Machine-learning estimates, not calculations

ML-predicted DFT-r2SCAN predicts that vacancy-assisted diffusion of substitutional nitrogen on phosphorus sites in GaP (1+ charge state) has a migration barrier of 2.78 eV.
ML-estimated DFT-r2SCAN gives Mn_i migration in rhombohedral LaAlO3 (1+ charge state) a migration barrier of 1.22 eV.
ML-DFT-r2SCAN gives Ge migration by the interstitial mechanism in ZrO2 (space group P42/nmc) (tetragonal, charge +4) a migration barrier of 2.46 eV.
surrogate DFT-HSE06 gives vacancy-assisted diffusion of substitutional cadmium on germanium sites in Ge (2- charge state) a migration barrier of 1.25 eV.
ML-estimated DFT-HSE06 predicts that Br_i migration in zinc blende BN (1- charge state) has a migration barrier of 1.71 eV.
ML-DFT-r2SCAN gives P migration by the vacancy mechanism in TiC (space group Fm-3m) (rock-salt, on Ti's site, paired with a vacancy of Ti) a migration barrier of 4.84 eV.
ML-estimated DFT-HSE06 predicts that vacancy-assisted diffusion of substitutional iodine on oxygen sites in corundum Al2O3 (3+ charge state) has a migration barrier of 2.98 eV.
estimated DFT-r2SCAN predicts that N_i migration in bixbyite In2O3 (1- charge state) has a migration barrier of 1.88 eV.
ML-predicted DFT-HSE06 gives vacancy-assisted diffusion of substitutional indium on silicon sites in Si (2- charge state) a migration barrier of 2.08 eV.
ML-estimated DFT-HSE06 gives vacancy-assisted diffusion of substitutional hafnium on zinc sites in zinc blende ZnS (neutral charge state) a migration barrier of 1.63 eV.
surrogate DFT-HSE06 gives vacancy-assisted diffusion of substitutional titanium on cadmium sites in CdTe (neutral charge state) a migration barrier of 1.42 eV.
ML-DFT-r2SCAN predicts that vacancy-assisted diffusion of substitutional iodine on oxygen sites in polar orthorhombic HfO2 (1+ charge state) has a migration barrier of 3.06 eV.
ML-DFT-HSE06 gives Cr_i migration in ordered ferroelectric HfZrO4 (1+ charge state) a migration barrier of 2.17 eV.
estimated DFT-r2SCAN gives O migration by the interstitial mechanism in AlN (space group P63mc) (wurtzite, charge +2) a migration barrier of 2.33 eV.
surrogate DFT-r2SCAN predicts that vacancy-assisted diffusion of substitutional chlorine on oxygen sites in bixbyite Y2O3 (1+ charge state) has a migration barrier of 2.79 eV.
surrogate DFT-r2SCAN predicts that I migration by the vacancy mechanism in SiC (space group F-43m) (3C, on C's site, paired with a vacancy of C, charge +1) has a migration barrier of 5.56 eV.
surrogate DFT-r2SCAN gives Nb migration by the interstitial mechanism in GeO2 (space group P3121) (α-quartz, charge +4) a migration barrier of 1.17 eV.
ML-estimated DFT-r2SCAN gives Zn_i migration in β-Ga2O3 (neutral charge state) a migration barrier of 0.41 eV.
surrogate DFT-r2SCAN gives vacancy-assisted diffusion of substitutional phosphorus on tantalum sites in WC-type TaN a migration barrier of 3.78 eV.
ML-predicted DFT-r2SCAN predicts that Ga migration by the interstitial mechanism in AlAs (space group F-43m) (zinc-blende, charge -1) has a migration barrier of 0.94 eV.
surrogate DFT-r2SCAN gives Pd migration by the interstitial mechanism in YF3 (space group Pnma) (orthorhombic, charge +1) a migration barrier of 1.26 eV.
estimated DFT-HSE06 predicts that Co migration by the interstitial mechanism in InGaAs2 (space group P-4m2) (ordered zinc-blende, charge 0) has a migration barrier of 0.28 eV.
ML-predicted DFT-r2SCAN predicts that W_i migration in InP (6+ charge state) has a migration barrier of 2.75 eV.
ML-DFT-r2SCAN predicts that vacancy-assisted diffusion of substitutional zinc on silicon sites in fluorite-type CoSi2 has a migration barrier of 1.84 eV.